Estimates for ideal, clean interfaces

1. orthorhombic WTe2(001)/tetragonal HfH2(101): ML-predicted r2SCAN+rVV10 work of separation 0.75 J/m^2
2. Pm-3m TiRe(110) on P6322 Ni3N(0001): ML-predicted r2SCAN+rVV10 work of separation 5.65 J/m^2
3. tetragonal BaTe2(101)/tetragonal AlGaAs2(001) [zincblende (100)]: ML-predicted r2SCAN+rVV10 work of separation 0.78 J/m^2
4. P63/mmc PtSn(10-10) on Pnma Bi2S3(100): ML-predicted r2SCAN+rVV10 (remark: this method failed a lab check: work of separation) work of separation 0.65 J/m^2
5. cubic TiIr3(110)/hexagonal Nb2AlC(0001): ML-predicted r2SCAN+rVV10 work of separation 6.24 J/m^2
6. tetragonal NbGa3(112)/cubic ErMg(110): ML-predicted r2SCAN+rVV10 work of separation 2.63 J/m^2
7. tetragonal SrNb4O6(001)/cubic PaAs(100): ML-predicted r2SCAN+rVV10 work of separation 2.15 J/m^2
8. cubic Ir(111)/cubic Cu3Au(110): ML-predicted r2SCAN+rVV10 work of separation 3.63 J/m^2
9. Fm-3m Co2FeAl(110) on P41212 SiO2(100): ML-predicted r2SCAN+rVV10 (remark: this method failed a lab check: work of separation) work of separation 2.32 J/m^2
10. Cd(0001) on ThO2(110) (fluorite structure): ML-predicted r2SCAN+rVV10 (remark: this method failed a lab check: a work of adhesion's change between two substrates) work of separation 0.68 J/m^2
11. hexagonal Be(0001)/cubic CoSi(100): ML-predicted r2SCAN+rVV10 work of separation 3.09 J/m^2
12. Fm-3m Rb2S(111) on P-3m1 La2O2Se(0001): ML-predicted r2SCAN+rVV10 work of separation 0.24 J/m^2
13. tetragonal Mo2N(101)/cubic Rh(111): ML-predicted r2SCAN+rVV10 work of separation 5 J/m^2
14. cubic FeCo(110)/orthorhombic LaScO3(100): ML-predicted r2SCAN+rVV10 (remark: this method failed a lab check: work of separation) work of separation 1.68 J/m^2
15. cubic Ag2O(110)/tetragonal SnO2(110): ML-predicted r2SCAN+rVV10 work of separation 1.14 J/m^2
16. cubic PtAl(111)/SiO2(001) [P41212]: ML-predicted r2SCAN+rVV10 (remark: this method failed a lab check: work of separation) work of separation 2.05 J/m^2
17. tetragonal Pt2Si(112)/cubic HfRu(110): ML-predicted r2SCAN+rVV10 work of separation 4.26 J/m^2
18. P4/mmm CoPt(100) on F-43m BN(100): ML-predicted r2SCAN+rVV10 (remark: this method failed a lab check: work of separation) work of separation 4.41 J/m^2
19. cubic Li(111)/hexagonal PtSb(10-10): ML-predicted r2SCAN+rVV10 work of separation 2.25 J/m^2
20. P-6m2 WC(10-10) on I-42d CuAlTe2(110): ML-predicted r2SCAN+rVV10 (remark: this method failed a lab check: work of separation) work of separation 1.4 J/m^2
21. W(110) [Im-3m]/cubic YRh2(111): ML-predicted r2SCAN+rVV10 work of separation 4.05 J/m^2
22. cubic Sc3InN(110)/orthorhombic La2TiO5(001): ML-predicted r2SCAN+rVV10 (remark: this method failed a lab check: work of separation) work of separation 1.95 J/m^2
23. P63/mmc NbSe2(0001) on Fm-3m CsH(100): ML-predicted r2SCAN+rVV10 (remark: this method failed a lab check: work of separation) work of separation 0.42 J/m^2
24. Fd-3m YNi2(100) on P4/mbm YB4(001): ML-predicted r2SCAN+rVV10 work of separation 4.69 J/m^2